- BaSnO(BO$_{3}$) [No. 62]: ML-r2SCAN+U and HSE06 high-frequency dielectric constant ε$_{∞}$ 3.51
- Li2S2 [P-62m]: ML-DFT-r2SCAN high-frequency dielectric constant ε$_{∞}$ 4.32